formula & space group & case & theory & remark & (0/+) level relative to the valence band maximum [eV] \\
\hline
C₁₇H₁₇NO₄Mg & C2 & V(N) & ML-DD-RSH-CAM & further charges may be stable & 1.5 \\
ordered Sr₀.₅Ca₁.₅Ge & Pmc2₁ & B(Ge) & ML-HSE & further charges may be stable & 0.1 \\
AlLiK₂H₆ & R3̄m & V(H) & ML-HSE & further charges may be stable & 2.6 \\
arsenic trisulfide & P1̄ & As(S) & ML-HSE & further charges may be stable & 0.8 \\
NaH & Fm-3m & H vacancy & ML-DD-RSH-CAM & further charges may be stable & 4.3 \\
SnGa₄O₈ & C2/m & Si(Ga) & ML-r2SCAN with HSE06 band edges & further charges may be stable & 3.9 \\
Rb₂Se₃ & Pnma & Sb(Se) & ML-r2SCAN+rVV10 with HSE06 band edges & further charges may be stable & 0.4 \\